All results below come from a machine-learned surrogate that estimates what the named method would give; none is a calculation or measurement. Some random noise has been added.

In surrogate HSE06, the binding energy of the complex (positive if bound) for neutral defects associated with the Ag_{i}–Ag_{i} center in diamond cubic Si (Fd-3m) is 0.8 eV.
Within the surrogate HSE06 approximation, the E_bind (neutral pair from neutral constituents, isolated defects minus complex) for a pair made of a Mg-on-Ge substitution and a Zr-on-Si substitution in zinc-blende Si0.5Ge0.5 (F-43m, no. 216, chemically ordered alloy) takes the value about 1.72 eV.
At the surrogate HSE06 level, the E_b (energy released on pairing) for neutral pair from neutral constituents for the complex formed by a Sn-for-Si substitution and an Ag interstitial (Sn_Si–Ag_i) in zincblende SiGe (ordered mixed crystal) is 0.23 eV.
The surrogate HSE06 binding energy Eb (positive if bound) for neutral defects for Cd on Ge's site next to Zr on Ge's site in zinc-blende SiGe (F-43m, an ordered alloy) is 0.8 eV.
For the interstitial binding energy (relative to the existing neutral cluster and a distant neutral interstitial, positive if bound) of the complex formed when a single zinc interstitial joins a vacant site bordered by four Sb in substitutional positions in elemental silicon, surrogate HSE06 yields about 3.09 eV.
The surrogate HSE06 data give the attachment energy (one extra neutral interstitial joining a neutral cluster, positive if bound) for palladium at an interstitial site bound to the dopant-decorated vacancy GaV in Ge as about 3.28 eV.
The surrogate HSE06 binding energy E_b (positive means attraction) for neutral defects for Cl on Ge's site next to interstitial Zr in diamond-cubic Ge (Fd-3m) is 2.7 eV.
Note on one vanadium atom in an interstitial position trapped by a vacancy decorated with one C on adjacent substitutional sites in diamond cubic Si: incremental binding energy (separate cluster and interstitial minus the combined complex, all neutral) with surrogate HSE06 is about 4.4 eV.
If you need the binding energy of the complex for neutral defects (isolated defects minus complex) for a Pd–Sc defect pair (Pd_Si–Sc_i) in diamond cubic Si, surrogate HSE06 gives 1.7 eV.
Going by surrogate HSE06, the complex binding energy (neutral pair from neutral constituents, positive = bound) for the nickel-chromium pair (Ni(Ge)–Cr(Si)) in zinc blende Si0.5Ge0.5 (ordered arrangement of the alloy atoms) should be about 0.78 eV.
The entry for Au on Ge's site next to Zn on Ge's site in diamond-cubic Ge (Fd-3m) records the surrogate HSE06 pairing energy (neutral pair from neutral constituents, positive = bound) as 0.8 eV.
Using surrogate HSE06, we find that the trapping energy (energy released when the neutral cluster binds one more neutral interstitial) for one carbon atom in an interstitial position trapped by a vacancy whose nearest neighbours include two Sn in α-Ge is 4.1 eV.
If surrogate HSE06 is used for Sb_{Si}–Sc_{Si} in Si, the resulting binding energy Eb for neutral pair from neutral constituents (> 0 is attractive) is 1.8 eV.
Surrogate HSE06 predicts the binding energy (positive if they attract) (between neutral defects) for the Na(Ge)–Ba(Si) pair in zinc-blende SiGe (chemically ordered alloy) to be 3.0 eV.
At the surrogate HSE06 level, the trap binding energy (last interstitial only, all species neutral, positive if trapped) for diamond-cubic germanium containing interstitial gold attached to a vacancy decorated with three N on adjacent substitutional sites is 3.28 eV.
The value we adopt for the surrogate HSE06 pairing energy (energy released on pairing) for neutral pair from neutral constituents of the Fe_Si-Ga_Ge associate in zinc-blende SiGe (F-43m, long-range-ordered alloy) is about 0.6 eV.
At the surrogate HSE06 level, the E_bind (> 0 is attractive) for neutral defects for a calcium-on-germanium substitution neighboring a sodium-on-silicon substitution in zinc-blende SiGe (chemically ordered alloy) is 3.1 eV.
Turning to a substitutional Ti impurity complexed with a substitutional In impurity in germanium, the surrogate HSE06 binding energy of the complex for neutral defects (isolated defects minus complex) amounts to 0.2 eV.
